Output of a DFT surrogate (not simulated directly).

crystal  theory  remark  result
RbIO3(11-20) (R3m) on a Zn3Mo2O9(001) (P21/m) substrate  ML-r²SCAN+rVV10 with HSE06 band edges  -  valence band lineup (RbIO3 measured from Zn3Mo2O9) 0.04 eV
I4/mmm Bi2O2Te(103) on Cm ScAl3N4(010) [wurtzite (11-20)]  ML-r²SCAN+rVV10 with HSE06 band edges  -  valence band lineup (Bi2O2Te measured from ScAl3N4) 1.78 eV
NaBr(100) (Fm-3m) on a Bi2SiO5(110) (Cmc21) substrate  ML-r²SCAN+rVV10 with HSE06 band edges  -  valence band lineup (NaBr measured from Bi2SiO5) -0.01 eV
RbHoO2(10-14) (R-3m) on a SrZn2As2(0001) (P-3m1) substrate  ML-r²SCAN+rVV10 with HSE06 band edges  4f levels left out  valence band lineup (RbHoO2 measured from SrZn2As2) -2.64 eV
P2/c ScNbO4(010) on P42/mnm GeO2(100)  ML-r²SCAN+rVV10 with HSE06 band edges  -  valence band lineup (ScNbO4 measured from GeO2) 0.48 eV
MgWO4(11-1) (P2/c) on a FeSe2(010) (Pnnm) substrate  ML-r²SCAN+rVV10 with HSE06 band edges  -  valence band lineup (MgWO4 measured from FeSe2) -3.24 eV
MgTe(10-10) (P63mc) on a CdS(100) (F-43m) substrate  ML-r²SCAN+rVV10 with HSE06 band edges  -  valence band lineup (MgTe measured from CdS) 0.58 eV
Fm-3m Mg2Sn(111) on F-43m GaAs(110)  ML-r²SCAN+rVV10 with HSE06 band edges  -  valence band lineup (Mg2Sn measured from GaAs) 0.67 eV
MgSc2S4(100) (Fd-3m) on a Ta3N5(001) (Cmcm) substrate  ML-r²SCAN+rVV10 with HSE06 band edges  -  valence band lineup (MgSc2S4 measured from Ta3N5) -0.59 eV
SrCN2(01-12) (R-3m) on a MgF2(101) (P42/mnm) substrate, coincidence cell 4  ML-r²SCAN+rVV10 with HSE06 band edges  -  valence band lineup (SrCN2 measured from MgF2) 4.27 eV
KBr(110) (Fm-3m) on a KF(100) (Fm-3m) substrate  ML-r²SCAN+rVV10 with HSE06 band edges  -  valence band lineup (KBr measured from KF) 2.01 eV
HgF2(100) (Fm-3m) on a CaSO4(001) (Cmcm) substrate  ML-r²SCAN+rVV10 with HSE06 band edges  -  valence band lineup (HgF2 measured from CaSO4) -0.44 eV
KF(100) (Fm-3m) on a Si2N2O(110) (Cmc21) substrate  ML-r²SCAN+rVV10 with HSE06 band edges  -  valence band lineup (KF measured from Si2N2O) -2.84 eV
HfS2(0001) (P-3m1) on a HfO2(100) (P42/nmc) substrate  ML-r²SCAN+rVV10 with HSE06 band edges  -  valence band lineup (HfS2 measured from HfO2) -0.01 eV
RbIO3(11-20) (R3m) on a MgF2(100) (P42/mnm) substrate  ML-r²SCAN+rVV10 with HSE06 band edges  -  valence band lineup (RbIO3 measured from MgF2) 3.34 eV
NaI(100) (Fm-3m) on an Ag2BaS2(0001) (P-3m1) substrate  ML-r²SCAN+rVV10 with HSE06 band edges  -  valence band lineup (NaI measured from Ag2BaS2) -0.95 eV
Mg3P2(110) (Ia-3) on a Na2HgO2(001) (I4/mmm) substrate  ML-r²SCAN+rVV10 with HSE06 band edges  -  valence band lineup (Mg3P2 measured from Na2HgO2) 1.34 eV
Pnma Ca2Ge(001) on P63/mmc MoTe2(0001)  ML-r²SCAN+rVV10 with HSE06 band edges  -  valence band lineup (Ca2Ge measured from MoTe2) 0.99 eV
TlSbTe2(11-20) (R-3m) on a TiNiSn(110) (F-43m) substrate, coincidence cell 2  ML-r²SCAN+rVV10 with HSE06 band edges  -  valence band lineup (TlSbTe2 measured from TiNiSn) 0.20 eV
R-3m NaInSe2(10-14) on P3121 BiPO4(10-10)  ML-r²SCAN+rVV10 with HSE06 band edges  -  valence band lineup (NaInSe2 measured from BiPO4) 2.47 eV
K3Bi(0001) (P63/mmc) on a Bi2Se3O10(100) (C2/c) substrate  ML-r²SCAN+rVV10 with HSE06 band edges  -  valence band lineup (K3Bi measured from Bi2Se3O10) 3.86 eV
I4/mmm Na4OI2(001) on R-3m SrZrN2(10-14)  ML-r²SCAN+rVV10 with HSE06 band edges  -  valence band lineup (Na4OI2 measured from SrZrN2) -1.97 eV
FeF2(110) (P42/mnm) on a LaAlO3(110) (Pm-3m) substrate  ML-r²SCAN+rVV10 with HSE06 band edges  -  valence band lineup (FeF2 measured from LaAlO3) 1.87 eV
Si2CN4(100) (Aea2) on a BaSe(100) (Fm-3m) substrate  ML-r²SCAN+rVV10 with HSE06 band edges  -  valence band lineup (Si2CN4 measured from BaSe) -1.19 eV
P63/mmc InSe(0001) on P21/c Ba3P14(011)  ML-r²SCAN+rVV10 with HSE06 band edges  -  valence band lineup (InSe measured from Ba3P14) -0.22 eV
GaSb(110) (F-43m) on a HfS3(001) (P21/m) substrate  ML-r²SCAN+rVV10 with HSE06 band edges  -  valence band lineup (GaSb measured from HfS3) 1.77 eV
BeO(10-10) (P63mc) on a GaP(110) (F-43m) substrate  ML-r²SCAN+rVV10 with HSE06 band edges  -  valence band lineup (BeO measured from GaP) -3.39 eV
ZrO2(110) (Fm-3m) on a K2Se3(100) (Cmc21) substrate  ML-r²SCAN+rVV10 with HSE06 band edges  -  valence band lineup (ZrO2 measured from K2Se3) -2.00 eV
CuGaSe2(110) (I-42d) on a BiFeO3(11-20) (R3c) substrate  ML-r²SCAN+rVV10 with HSE06 band edges  -  valence band lineup (CuGaSe2 measured from BiFeO3) 1.87 eV
LiC(112) (Immm) on a Mg4Ta2O9(0001) (P-3c1) substrate  ML-r²SCAN+rVV10 with HSE06 band edges  -  valence band lineup (LiC measured from Mg4Ta2O9) 0.60 eV
Fm-3m NaBr(100) on Cmcm Gd3NbO7(100)  ML-r²SCAN+rVV10 with HSE06 band edges  4f levels left out  valence band lineup (NaBr measured from Gd3NbO7) 0.05 eV
MgO(100) (Fm-3m) on an AlAs(110) (F-43m) substrate, coincidence cell 2  ML-r²SCAN+rVV10 with HSE06 band edges  -  valence band lineup (MgO measured from AlAs) -2.23 eV